Surrogate-model predictions

Compound; Theory; Remark; W_sep [J m-2]
Fm-3m MgS(100) on Pbcn AlTaO4(010); ML-r²SCAN+rVV10; -; 0.6
HfGeO4(112) grown on ScVO4(100); ML-r²SCAN+rVV10; -; 1.75
Fm-3m Al(100) on P21/m TiS3(101); ML-r²SCAN+rVV10; this method failed a lab check: work of separation; 0.81
C2/m CuAl(11-2) on F-43m AlSb(110); ML-r²SCAN+rVV10; this method failed a lab check: work of separation; 1.64
I-4 ZnGa2Se4(100) on I-42m Cu2HgGeS4(001); ML-r²SCAN+rVV10; -; 0.27
Cu3Sn(021) grown on Nb4AlC3(0001); ML-r²SCAN+rVV10; -; 3.58
PbF4(001) grown on LiI(110); ML-r²SCAN+rVV10; -; 0.78
I4/mmm Hf3Te2(001) on R-3m Sr3V2O8(01-12); ML-r²SCAN+rVV10; this method failed a lab check: work of separation; 0.4
AgCl(100) grown on tetragonal BaTiO3(100); ML-r²SCAN+rVV10; -; 1.16
trigonal SiO2(10-10) grown on GdScO3(110); ML-r²SCAN+rVV10; -; 3.17
Pd(100) grown on Nb3Te(100); ML-r²SCAN+rVV10; -; 4.36
Fm-3m Cu(111) on R-3m Sr2NI(11-20); ML-r²SCAN+rVV10; this method failed a lab check: work of separation; 1.01
InF3(01-12) grown on Ba3SiO5(110); ML-r²SCAN+rVV10; -; 2.14
BaSb2O6(10-12) grown on NaCl(100); ML-r²SCAN+rVV10; -; 0.55
CuGaSe2(110) grown on InI(111); ML-r²SCAN+rVV10; -; 0.43
R-3c Ni3C(10-14) on P63/mcm Zr5Ge3(10-10); ML-r²SCAN+rVV10; -; 4.43
Cmce Ga(001) on R-3m RbLaO2(10-14); ML-r²SCAN+rVV10; this method failed a lab check: work of separation; 0.79
TaAs2(20-1) grown on ZrGe(001); ML-r²SCAN+rVV10; -; 2.01
Fd-3m Bi2Ir2O7(100) on Fm-3m ScS(100); ML-r²SCAN+rVV10; -; 2.25
Nb3Si2(110) grown on BeSe(100); ML-r²SCAN+rVV10; this method failed a lab check: work of separation; 1.76
MnIr(110) grown on Ti3Ge(110); ML-r²SCAN+rVV10; -; 3.96
Zr5Te6(11-20) grown on Nd2O2S(0001); ML-r²SCAN+rVV10; this method failed a lab check: work of separation; 1.11
P4/nmm HfSiS(001) on Fm-3m Rh(110); ML-r²SCAN+rVV10; -; 2.11
Fd-3m LaRu2(100) on Im-3m Fe(110); ML-r²SCAN+rVV10; -; 3.58